Estimated by a model fitted to DFT

sinoite (Si$_2$N$_2$O), pair made of interstitial Be and a C-on-N substitution by estimated HSE06 hybrid DFT (remark: shallow levels aren't counted) → charge-state transition level (+/−) under the CBM 1.45 eV
α-quartz SiO$_2$ (space group P3$_2$21), pair made of interstitial K and interstitial Cu by ML-HSE06 hybrid DFT → pair binding energy for Cu$_\text{i}^{2+}$ + K$_\text{i}^{+}$ → (Cu$_\text{i}$–K$_\text{i}$)$^{3+}$ (isolated defects minus complex) -1.35 eV
wurtzite AlN, pair made of interstitial K and a Sc-on-Al substitution by surrogate HSE06 hybrid DFT → pair binding energy for Sc$_\text{Al}^{0}$ + K$_\text{i}^{-}$ → (Sc$_\text{Al}$–K$_\text{i}$)$^{-}$ (isolated defects minus complex) 0.73 eV
In2O3 (space group Ia-3), Ga migration by the vacancy mechanism, bixbyite, on In's site, paired with a vacancy of In, charge -3 by surrogate HSE06 hybrid DFT → migration barrier 2.03 eV